ML-hybrid DFT (HSE06) gives F on Se's site in Ag2CdSnSe3S (space group Cm) (remark: further charges may be stable) a (+/0) defect level above the top of the valence band of 0.84 eV.
ML-hybrid DFT (HSE06) predicts that TiAg4MoO7 (space group P1) has an estimated E_g of 2.23 eV.
ML-DFT (r2SCAN) predicts that Zr3VAl12 (space group P4mm) has an estimated E_g of 0.00 eV.
ML-r2SCAN with HSE06 band edges predicts that the V_O defect in Cu2SiO3 (space group C2/c) (in the growth environment that most promotes this defect) (remark: further charges may be stable) has a formation energy (E_F = E_g/2) of 2.42 eV.
ML-DFT (r2SCAN) gives Sr2BaWO6 (space group C2/m) an electron effective mass m* of 1.00 m0.
ML-r2SCAN+rVV10 gives amorphous S42Se5Sn53 (remark: a learned potential made the glass) a Young's modulus of 30.9 GPa.
ML-DFT (r2SCAN) gives a neutral F vacancy in Zn2SnGeF12 (space group Pbam) (F-rich) a formation energy of 4.46 eV.
ML-DFT (r2SCAN) gives SrNi4P3 (space group P4/mmm) an elastic shear modulus of 45.8 GPa.